Task: estimate the ML-r²SCAN+rVV10 result for the (001) surface plane of monoclinic Ge1 Se4 Te1 in P21/m, no. 11.
Answer: surface energy γ 0.16 J/m²

Task: estimate the ML-r²SCAN+rVV10 result for ML MoTe2 on a Bi (0001) electrode.
Answer: work of adhesion W_adh for rigid separation 0.30 J/m²

Q: What does ML-r²SCAN+U give for triclinic Ag3 As1 O8 P2 in P-1, no. 2?
A: The effective mass (holes) is 5.0 m₀.

Task: estimate the ML-DFT (r2SCAN) result for tetragonal Al1 Re2 Ti3 in P4/mmm, no. 123.
Answer: plasma frequency 4.06 eV

Q: What does ML-DFT (r2SCAN) give for Sr2MgSnS5 in Cmc21?
A: The shear modulus of elasticity is 22.6 GPa.

Task: estimate the ML-r²SCAN+rVV10 result for Fm-3m LiF(100) on P4/nmm LaCuOS(102), fit 2 (remark: this method failed a lab check).
Answer: work of separation per unit area 0.55 J/m²

Q: What does ML-hybrid DFT (HSE06) give for monoclinic Ce1 P2 Zn2 in C2/c, no. 15?
A: The estimated E_g is 0.72 eV.

Task: estimate the ML-PBEsol + spin-orbit coupling result for monoclinic Ga1 Ge1 Ti2 in P21/m, no. 11.
Answer: bulk resistivity at room temperature 29.4 uOhm cm

Task: estimate the ML-r²SCAN+rVV10 result for monoclinic Cs2 Pb1 Se2 in P21/c, no. 14.
Answer: ΔE_f -1.09 eV per atom

Q: What does ML-DFT (r2SCAN) give for the CdTe (001)/ZrAg interface?
A: The interfacial energy per unit area (γ_int) is -0.14 J/m².

Q: What does ML-r²SCAN+rVV10 give for triclinic C24H22Br6F4O2Ni in P-1, no. 2?
A: The estimated E_g is 2.40 eV.

Task: estimate the ML-DFT (r2SCAN) result for rhombohedral Ir1 Ni4 Pd3 in R3, no. 146.
Answer: estimated E_g 0.00 eV

Q: What does ML-r²SCAN with HSE06 band edges give for Sc5Sn3 on AlN(000-1) (remark: this method failed a lab check)?
A: The φ_Bn is 2.10 eV.

Task: estimate the ML-r²SCAN+rVV10 result for amorphous Mg67Si33 oxynitride with 6% N (remark: a learned potential made the glass).
Answer: density 2.89 g/cc

Q: What does ML-DFT (r2SCAN) give for orthorhombic B4 Cr1 Nd1 in Pbam, no. 55?
A: The shear modulus of elasticity is 193 GPa.

Q: What does ML-hybrid DFT (HSE06) give for triclinic C11H13ClN2O5S in P-1, no. 2?
A: The estimated E_g is 3.91 eV.

Q: What does ML-HSE06 + spin-orbit coupling give for an In0.25Ga0.75As0.5625Sb0.4375/CdSe heterostructure grown on In0.4375Al0.5625As(001) (remark: this method failed a lab check)?
A: The valence band discontinuity ΔE_v (positive if higher in the first layer) is 1.18 eV.

Q: What does ML-r²SCAN+rVV10 give for a-ZrO2–Ta2O5 (84.4 mol% ZrO2, 15.6 mol% Ta2O5) (remark: a learned potential made the glass)?
A: The formation energy per atom is -3.48 eV per atom.

Task: estimate the ML-DFT (r2SCAN) result for orthorhombic C7 Pd1 Zr3 in Pnma, no. 62.
Answer: compression modulus 204 GPa

Q: What does ML-HSE06 + spin-orbit coupling give for In0.3125Ga0.6875As0.75Sb0.25/In0.6875Al0.3125As0.6875P0.3125 on Zn0.375Cd0.625Se(001) (remark: this method failed a lab check)?
A: The valence band discontinuity ΔE_v (positive if higher in the first layer) is 0.54 eV.

Task: estimate the ML-DFT (r2SCAN) result for an isolated Sc impurity in cubic Rh (rhodium) in Fm-3m, no. 225.
Answer: heat of solution with respect to the pure elemental solute -2.36 eV

Q: What does ML-HSE06 + spin-orbit coupling give for In0.0625Ga0.9375N/GaN on In0.3125Al0.6875N(0001) (remark: this method failed a lab check)?
A: The conduction band discontinuity ΔE_c (positive if higher in the second layer) is 0.13 eV.

Task: estimate the ML-DFT (r2SCAN) result for HfW2 on InAs(110).
Answer: interfacial energy per unit area (γ_int) 0.60 J/m²

Q: What does ML-DFT (r2SCAN) give for monoclinic Ir2 O7 Si1 in C2/c, no. 15?
A: The compression modulus is 205 GPa.